Neural-network predictions

We ran ML-r2SCAN with HSE06's shift on Al0.42Hf0.42Nb0.16O1.87 glass (remark: a learned potential made the glass; this method failed a lab check) and found that its predicted optical gap E_opt from Tauc extrapolation is 4.4 eV.
We ran ML-r2SCAN with HSE06's shift on amorphous Ta38Mo34La28 oxide (remark: a learned potential made the glass; this method failed a lab check) and found that its predicted optical gap E_opt from Tauc extrapolation is 4.3 eV.
We ran ML-r2SCAN with HSE06's shift on Hf0.47Zr0.29Al0.16Sc0.08O1.88 glass (remark: a learned potential made the glass; this method failed a lab check) and found that its predicted optical gap E_opt from Tauc extrapolation is 5.3 eV.
We ran ML-r2SCAN with HSE06's shift on amorphous Si70Mg30 oxynitride with 53% N (remark: a learned potential made the glass; this method failed a lab check) and found that its predicted optical gap E_opt from Tauc extrapolation is 5.0 eV.
We ran ML-r2SCAN with HSE06's shift on As19Sb31Te42Zn8 glass (remark: a learned potential made the glass; this method failed a lab check) and found that its predicted optical gap E_opt from Tauc extrapolation is 0.6 eV.
We ran ML-r2SCAN with HSE06's shift on amorphous Zn44Ti42Nb14 oxide (remark: a learned potential made the glass; this method failed a lab check) and found that its predicted optical gap E_opt from Tauc extrapolation is 4.1 eV.
We ran ML-r2SCAN with HSE06's shift on Sn0.52Ti0.3Sr0.18O1.82 glass (remark: a learned potential made the glass; this method failed a lab check) and found that its predicted optical gap E_opt from Tauc extrapolation is 3.7 eV.
When amorphous Mo70Zr17Al13 oxide is calculated with ML-r2SCAN with HSE06's shift (remark: a learned potential made the glass; this method failed a lab check), the predicted optical gap E_opt from Tauc extrapolation is 4.0 eV.
We ran ML-r2SCAN with HSE06's shift on Ge35Se29Si36 glass (remark: a learned potential made the glass; this method failed a lab check) and found that its predicted optical gap E_opt from Tauc extrapolation is 1.0 eV.
When Hf32In24S26Te18 glass is calculated with ML-r2SCAN with HSE06's shift (remark: a learned potential made the glass; this method failed a lab check), the predicted optical gap E_opt from Tauc extrapolation is 1.7 eV.
We ran ML-r2SCAN with HSE06's shift on As66Y34 glass (remark: a learned potential made the glass; this method failed a lab check) and found that its predicted optical gap E_opt from Tauc extrapolation is 1.9 eV.
We ran ML-r2SCAN with HSE06's shift on amorphous In25Sb21S34Se20 (remark: a learned potential made the glass; this method failed a lab check) and found that its predicted optical gap E_opt from Tauc extrapolation is 1.1 eV.
We ran ML-r2SCAN with HSE06's shift on Hf0.49La0.34Si0.13Ba0.04OxNy glass (N/(N+O) = 0.14) (remark: a learned potential made the glass; this method failed a lab check) and found that its predicted optical gap E_opt from Tauc extrapolation is 4.2 eV.
When amorphous Nb54Ta24Ti22 oxide is calculated with ML-r2SCAN with HSE06's shift (remark: a learned potential made the glass; this method failed a lab check), the predicted optical gap E_opt from Tauc extrapolation is 4.2 eV.
When Sb15Sc4Te81 glass is calculated with ML-r2SCAN with HSE06's shift (remark: a learned potential made the glass; this method failed a lab check), the predicted optical gap E_opt from Tauc extrapolation is 0.5 eV.
We ran ML-r2SCAN with HSE06's shift on Ti0.57Si0.18La0.15B0.1O1.875 glass (remark: a learned potential made the glass; this method failed a lab check) and found that its predicted optical gap E_opt from Tauc extrapolation is 4.3 eV.
We ran ML-r2SCAN with HSE06's shift on amorphous Ga23Nb60Se17 (remark: a learned potential made the glass; this method failed a lab check) and found that its predicted optical gap E_opt from Tauc extrapolation is 2.7 eV.
When B0.53Ta0.36P0.11O1.97 glass is calculated with ML-r2SCAN with HSE06's shift (remark: a learned potential made the glass; this method failed a lab check), the predicted optical gap E_opt from Tauc extrapolation is 5.0 eV.
We ran ML-r2SCAN with HSE06's shift on amorphous Hf60Ni23Al17 oxynitride with 10% N (remark: a learned potential made the glass; this method failed a lab check) and found that its predicted optical gap E_opt from Tauc extrapolation is 4.2 eV.
When Si0.74Sr0.26OxNy glass (N/(N+O) = 0.18) is calculated with ML-r2SCAN with HSE06's shift (remark: a learned potential made the glass; this method failed a lab check), the predicted optical gap E_opt from Tauc extrapolation is 5.6 eV.
We ran ML-r2SCAN with HSE06's shift on amorphous Ge17P4Se79 (remark: a learned potential made the glass; this method failed a lab check) and found that its predicted optical gap E_opt from Tauc extrapolation is 1.7 eV.
We ran ML-r2SCAN with HSE06's shift on B0.43W0.31Y0.26O1.965 glass (remark: a learned potential made the glass; this method failed a lab check) and found that its predicted optical gap E_opt from Tauc extrapolation is 4.5 eV.
We ran ML-r2SCAN with HSE06's shift on amorphous Si62Al33B5 oxynitride with 25% N (remark: a learned potential made the glass; this method failed a lab check) and found that its predicted optical gap E_opt from Tauc extrapolation is 5.7 eV.
When Ge29Se58Zn13 glass is calculated with ML-r2SCAN with HSE06's shift (remark: a learned potential made the glass; this method failed a lab check), the predicted optical gap E_opt from Tauc extrapolation is 1.5 eV.
We ran ML-r2SCAN with HSE06's shift on Bi0.62B0.38O1.5 glass (remark: a learned potential made the glass; this method failed a lab check) and found that its predicted optical gap E_opt from Tauc extrapolation is 3.6 eV.
We ran ML-r2SCAN with HSE06's shift on non-crystalline 72.2HfO$_2$·10.1Nb$_2$O$_5$·8.3La$_2$O$_3$·9.5MgO (remark: a learned potential made the glass; this method failed a lab check) and found that its predicted optical gap E_opt from Tauc extrapolation is 4.6 eV.
We ran ML-r2SCAN with HSE06's shift on As20S9Se71 glass (remark: a learned potential made the glass; this method failed a lab check) and found that its predicted optical gap E_opt from Tauc extrapolation is 1.5 eV.
We ran ML-r2SCAN with HSE06's shift on Hf0.44Zr0.28La0.28O1.86 glass (remark: a learned potential made the glass; this method failed a lab check) and found that its predicted optical gap E_opt from Tauc extrapolation is 5.3 eV.
We ran ML-r2SCAN with HSE06's shift on Ge0.65B0.29Ca0.06O1.795 glass (remark: a learned potential made the glass; this method failed a lab check) and found that its predicted optical gap E_opt from Tauc extrapolation is 5.1 eV.
When As52S48 glass is calculated with ML-r2SCAN with HSE06's shift (remark: a learned potential made the glass; this method failed a lab check), the predicted optical gap E_opt from Tauc extrapolation is 1.7 eV.
When Si0.66Y0.18La0.11Zr0.05O1.855 glass is calculated with ML-r2SCAN with HSE06's shift (remark: a learned potential made the glass; this method failed a lab check), the predicted optical gap E_opt from Tauc extrapolation is 6.2 eV.
We ran ML-r2SCAN with HSE06's shift on Ge0.49Zr0.28Ti0.23O2 glass (remark: a learned potential made the glass; this method failed a lab check) and found that its predicted optical gap E_opt from Tauc extrapolation is 4.6 eV.